# Neural-network predictions for materials that may not exist (not first-principles results)

Within ML-r2SCAN+rVV10, V$_{\mathrm{Te}}^{×}$ in CsFrTe$_{2}$ (Cmmm, #65) (Te-rich regime) is found to have a defect formation energy of 0.9 eV. Within ML-r²SCAN, V$_{\mathrm{As}}^{×}$ in Sc$_{10}$Sb$_{2}$As$_{5}$P$_{3}$ (P-3m1, #164) (As-rich regime) is found to have a defect formation energy of 3.5 eV. Within ML-r²SCAN, V$_{\mathrm{Te}}^{×}$ in BiLi$_{7}$Te$_{2}$ (Immm, #71) (Te-rich regime) is found to have a defect formation energy of 4.2 eV. A neutral Ti vacancy in Ti3C2N (Immm) (Ti-rich) was studied in ML-r²SCAN, where its defect formation energy equals 6.5 eV. V$_{\mathrm{Ba}}^{×}$ in 6H-perovskite ZnBa$_{3}$Sb$_{2}$O$_{9}$ (Ba-rich regime) was studied in ML-r²SCAN, where its defect formation energy equals 10.1 eV. Within ML-r²SCAN, V$_{\mathrm{O}}^{×}$ in C$_{7}$H$_{4}$OBr$_{2}$ (P2$_{1}$/m, #11) (O-rich regime) is found to have a defect formation energy of 2.9 eV. V$_{\mathrm{O}}^{×}$ in Ta$_{5}$K$_{2}$O$_{9}$ (P4/mmm, #123) (O-rich regime) was studied in ML-r²SCAN, where its defect formation energy equals 6.2 eV. Within ML-r²SCAN, V$_{\mathrm{S}}^{×}$ in YS$_{2}$H (P2$_{1}$/m, #11) (S-rich regime) is found to have a defect formation energy of 1.9 eV. V$_{\mathrm{La}}^{×}$ in La$_{21}$Ni$_{8}$C$_{12}$Bi$_{7}$ (Fm-3m, #225) (La-rich regime) was studied in ML-r²SCAN, where its defect formation energy equals 1.9 eV. V$_{\mathrm{Ni}}^{×}$ in Ni$_{2}$NaTe$_{3}$ (P6$_{3}$/mmc, #194) (Ni-rich regime) was studied in ML-r²SCAN, where its defect formation energy equals 0.8 eV. V$_{\mathrm{Se}}^{×}$ in beryllium selenide (BeSe) (P6$_{3}$mc, #186) (Se-rich regime) was studied in ML-r2SCAN+rVV10, where its defect formation energy equals 5.3 eV. Within ML-PBEsol, V$_{\mathrm{Ca}}^{×}$ in InAg$_{6}$Ca$_{2}$ (P-3m1, #164) (Ca-rich regime) is found to have a defect formation energy of 2.3 eV. A neutral Si vacancy in Ca2AlSi2 (Immm) (Si-rich) was studied in ML-r²SCAN, where its defect formation energy equals 1.4 eV. Within ML-r²SCAN, a neutral H vacancy in Y2CH (R-3m) (H-rich) is found to have a defect formation energy of 1.6 eV. Within ML-r²SCAN, a neutral Fe vacancy in Fe7Ga6 (R-3m) (Fe-rich) is found to have a defect formation energy of 0.9 eV. Within ML-r²SCAN, a neutral Zn vacancy in Sc5Pd4Zn (P4/mmm) (Zn-rich) is found to have a defect formation energy of 1.4 eV.